Approximate values from a learned model for known or invented materials (not first-principles results):

Crystal & Space group & Case & Method & Remark & Result \\
\hline
Ba(110)/fluorite-type PbF2(111) & - & - & ML-r²SCAN+rVV10 & this method failed a lab check & separation work 1.43 J/m^2 \\
monoclinic Cs8AcSeBr5Cl3 & C2/m, #12 & - & ML-HSE06 hybrid DFT & - & predicted band gap Eg 0.04 eV \\
Nb(110) on In2O3(11−20) (corundum structure) & - & - & ML-r²SCAN+rVV10 with HSE06 band edges & - & Schottky barrier to the conduction band -0.74 eV \\
triclinic O9I9BrCuN5 & P-1, #2 & - & ML-r²SCAN+rVV10 & - & mh* 3.22 m0 \\
monoclinic CaTcO4Cl & C2/m, #12 & - & ML-r2SCAN meta-GGA & - & CBM effective mass 4.1 m0 \\
La4Pt2Cu5 & P2/m & (20-1) surface & ML-r2SCAN meta-GGA & - & E_surf 0.94 J/m^2 \\
tetragonal BaHgBi2 & I4/mmm, #139 & (101) surface plane & ML-r2SCAN meta-GGA & - & E_surf 0.42 J/m^2 \\
a-SiO2/a-HfO2 interface with Ge–Sn oxide interlayer (cation ratio 50:50, total cation dose 3.6×10¹⁴ cm⁻²) & - & - & ML-r2SCAN meta-GGA & a learned potential made the glass; this method failed a lab check; the HfO2 is largely crystalline & Vth change -0.062 V \\
hexagonal ScAl3C3(10-14)/rhombohedral BiI3(01-12) heterointerface & - & - & ML-r²SCAN+rVV10 with HSE06 band edges & - & valence band step from BiI3 to ScAl3C3 1.54 eV \\
BaLa2Te4 & Cmcm & (010) surface, from the bulk band edges & ML-HSE06 hybrid DFT & - & valence band maximum below the vacuum level 5.02 eV \\
SiO2(101) (P41212)/cubic MgS(100) heterointerface & - & - & ML-r²SCAN+rVV10 with HSE06 band edges & - & valence band step from MgS to SiO2 -2.39 eV \\
orthorhombic Zr2InN & Cmcm, #63 & (150) surface plane & ML-RPBE & - & E_ads of OH (RPBE) -1.52 eV \\